Estimated by a model fitted to DFT

When LaMg2(110)/Na(100) is calculated with estimated r2SCAN+rVV10, the work of separation (WoS) is 0.86 J/m2.
We ran estimated r2SCAN+rVV10 on Lu(0001)/hexagonal NbN(10-12) and found that its work of separation (WoS) is 4.57 J/m2.
When TiO(20-1)/hexagonal Co(0001) is calculated with estimated r2SCAN+rVV10, the work of separation (WoS) is 3.49 J/m2.
We ran estimated r2SCAN+rVV10 on K(100)/NbIr3(100) and found that its work of separation (WoS) is 1.62 J/m2.
When NbGe2(10-11)/Ag2BaSnS4(100) is calculated with estimated r2SCAN+rVV10 (remark: this method failed a lab check: work of separation), the work of separation (WoS) is 1.37 J/m2.
We ran estimated r2SCAN+rVV10 on Cd(10-11)/hexagonal La(0001) and found that its work of separation (WoS) is 2.02 J/m2.
We ran estimated r2SCAN+rVV10 on CrB(111)/TaS3(10-1) and found that its work of separation (WoS) is 0.74 J/m2.
When Pt3Ge(101)/Pd3Sn(111) is calculated with estimated r2SCAN+rVV10, the work of separation (WoS) is 3.22 J/m2.